Machine-learning estimates, not calculations

1. P4/mcc TaTe4(100) on R-3m CdCl2(0001): ML-estimated r2SCAN+rVV10 (remark: this method failed a lab check: work of separation) ideal work of separation 0.2 J/m2
2. YSF(10-10) (P6_3/mmc) grown on NaYS2(10-14) (R-3m): ML-estimated r2SCAN+rVV10 ideal work of separation 0.5 J/m2
3. Ti3Al(0001) (P6_3/mmc) grown on ScB2(0001) (P6/mmm): ML-estimated r2SCAN+rVV10 ideal work of separation 6.4 J/m2
4. YPt3(111) (Pm-3m) grown on Hf3Ge2(110) (P4/mbm): ML-estimated r2SCAN+rVV10 ideal work of separation 4.2 J/m2
5. Sr(10-10) (P6_3/mmc) grown on MoSi2(001) (I4/mmm): ML-estimated r2SCAN+rVV10 ideal work of separation 2.2 J/m2
6. monoclinic tungsten trioxide-structured WO3(010) covered by Cd(0001): ML-estimated r2SCAN+rVV10 (remark: this method failed a lab check: a work of adhesion's change between two substrates) ideal work of separation 0.5 J/m2
7. P63/mmc VP(10-10) on P-3m1 Ta2C(0001): ML-estimated r2SCAN+rVV10 ideal work of separation 4 J/m2
8. Al(100) (Fm-3m) grown on BaNb7O9(001) (P4/mmm): ML-estimated r2SCAN+rVV10 ideal work of separation 1.1 J/m2
9. Bi(0001) on Mo-ended Mo3Si(110) (A15 structure): ML-estimated r2SCAN+rVV10 (remark: this method has passed no lab check, and failed one on pairs that react) ideal work of separation 2.6 J/m2
10. MgPd(100) (Pm-3m) grown on K2O(111) (Fm-3m): ML-estimated r2SCAN+rVV10 (remark: this method failed a lab check: work of separation) ideal work of separation 0.6 J/m2
11. Ar(111) (Fm-3m) grown on AlTaO4(010) (Pbcn): ML-estimated r2SCAN+rVV10 ideal work of separation 0.2 J/m2
12. Pt(111) (Fm-3m) grown on SnNb2O6(100) (C2/c): ML-estimated r2SCAN+rVV10 (remark: this method failed a lab check: work of separation) ideal work of separation 1.5 J/m2